Estimates, from a fitted model

# ML-estimated relative permittivity; ML-estimated Young's modulus [GPa]; ML-estimated formation enthalpy [eV per atom]; ML-estimated highest phonon frequency [cm⁻¹]
SrCSnO5 | 13.5 100 -2.26 1485
Pd3Ti3Na2Cs6O16 | 9.7 68 -1.96 726
Pd2NbLaBa2Se10 | 19.0 54 -1.23 287
MoCrBiAgO8 | 24.2 76 -1.52 920
InCd2TaO6 | 23.0 174 -2.14 747
Ba2NiGe2O7 [P-421m] | 8.9 96 -2.40 857